ML estimates for real and hypothetical materials (not first-principles results)

CsK4H12Pt2Au [I4mm] | ML-r2SCAN | Debye temperature from the first moment of the phonon density of states: 1298 K